Pd (001)/MoB2 (10−14) (rhombohedral MoB2 type) interface by ML-r2SCAN+rVV10 (remark: this method failed a lab check) → work of separation 4.1 J/m²
Rh (111)/Ti2N (101) (anti-rutile type) interface by ML-r2SCAN+rVV10 (remark: this method failed a lab check) → work of separation 4.3 J/m²
Na (110)/MoSi2 (101) (molybdenum disilicide type) interface by ML-r2SCAN+rVV10 (remark: this method failed a lab check) → work of separation 1.5 J/m²
Ir (001)/Ti-terminated Ti2AlN (0001) (211 MAX type) interface by ML-r2SCAN+rVV10 (remark: this method failed a lab check) → work of separation 6.6 J/m²
Cr (110)/NaTaO3 (120) (orthorhombic perovskite type) interface by ML-r2SCAN+rVV10 (remark: this method failed a lab check) → work of separation 1.7 J/m²
Pd(111) on Ca-ended CaTiO3(010) (orthorhombic perovskite structure) by ML-r2SCAN+rVV10 (remark: this method failed a lab check) → work of separation 1.2 J/m²
Al (001)/YAlO3 (001) (orthorhombic perovskite type) interface by ML-r2SCAN+rVV10 (remark: this method failed a lab check) → work of separation 1.4 J/m²
Al(111) on B-ended Mo2B(001) (CuAl2 structure) by ML-r2SCAN+rVV10 (remark: this method failed a lab check) → work of separation 3.2 J/m²
Pt(111) on Hf-ended HfB2(0001) (aluminium diboride structure) by ML-r2SCAN+rVV10 (remark: this method failed a lab check) → work of separation 6.1 J/m²
Tl (0001)/ZrN (110) (rock salt type) interface by ML-r2SCAN+rVV10 (remark: this method failed a lab check) → work of separation 1.7 J/m²
Mo(110) on AlN(11−20) (wurtzite structure) by ML-r2SCAN+rVV10 (remark: this method failed a lab check) → work of separation 2.6 J/m²
Pt(001) on WB(112) (α-MoB structure) by ML-r2SCAN+rVV10 (remark: this method failed a lab check) → work of separation 4.7 J/m²
Zn (0001)/MoSi2 (101) (molybdenum disilicide type) interface by ML-r2SCAN+rVV10 (remark: this method failed a lab check) → work of separation 1.8 J/m²
Ni(111) on PtSi(210) (MnP structure) by ML-r2SCAN+rVV10 (remark: this method failed a lab check) → work of separation 3.3 J/m²
Ce (111)/VC (001) (rock salt type) interface by ML-r2SCAN+rVV10 (remark: this method failed a lab check) → work of separation 2.9 J/m²
Cu (001)/LiF (001) (rock salt type) interface by ML-r2SCAN+rVV10 (remark: this method failed a lab check) → work of separation 0.4 J/m²
CuPd(110) on B-ended ZrB2(0001) (aluminium diboride structure) by ML-r2SCAN+rVV10 (remark: this method failed a lab check) → work of separation 4.4 J/m²
Co (0001)/Ti-terminated Ti2AlN (0001) (211 MAX type) interface by ML-r2SCAN+rVV10 (remark: this method failed a lab check) → work of separation 5.3 J/m²
Cd (0001)/LiTaO3 (10−10) (lithium niobate type) interface by ML-r2SCAN+rVV10 (remark: this method failed a lab check) → work of separation 0.4 J/m²
CuAu (101)/Al-terminated Ti2AlN (0001) (211 MAX type) interface by ML-r2SCAN+rVV10 (remark: this method failed a lab check) → work of separation 3.1 J/m²
Re (0001)/HfN (001) (rock salt type) interface by ML-r2SCAN+rVV10 (remark: this method failed a lab check) → work of separation 3.6 J/m²
TiN (001)/AlF3 (10−10) (rhombohedral trifluoride type) interface by ML-r2SCAN+rVV10 (remark: this method failed a lab check) → work of separation 0.5 J/m²
Ni(111) on HfC(110) (rock salt structure) by ML-r2SCAN+rVV10 (remark: this method failed a lab check) → work of separation 4.6 J/m²
Cu(111) on MgF2(101) (rutile structure) by ML-r2SCAN+rVV10 (remark: this method failed a lab check) → work of separation 0.5 J/m²
Os(0001) on Y2Si2O7(110) (thortveitite structure) by ML-r2SCAN+rVV10 (remark: this method failed a lab check) → work of separation 1.2 J/m²
Sn (100)/GeO2 (110) (rutile structure) interface by ML-r2SCAN+rVV10 (remark: this method failed a lab check) → work of separation 1.0 J/m²
Ir(111) on MgTiO3(0001) (ilmenite structure) by ML-r2SCAN+rVV10 (remark: this method failed a lab check) → work of separation 0.8 J/m²
Pb (111)/HfN (001) (rock salt type) interface by ML-r2SCAN+rVV10 (remark: this method failed a lab check) → work of separation 1.5 J/m²
Bi(0001) on W-ended WC(0001) (tungsten carbide structure) by ML-r2SCAN+rVV10 (remark: this method failed a lab check) → work of separation 1.5 J/m²
CoAl(110) on MgTiO3(0001) (ilmenite structure) by ML-r2SCAN+rVV10 (remark: this method failed a lab check) → work of separation 0.8 J/m²
Al3Sc(111) on Sn-ended CaSnO3(010) (orthorhombic perovskite structure) by ML-r2SCAN+rVV10 (remark: this method failed a lab check) → work of separation 2.5 J/m²
Ag(001) on NaF(001) (rock salt structure) by ML-r2SCAN+rVV10 (remark: this method failed a lab check) → work of separation 0.4 J/m²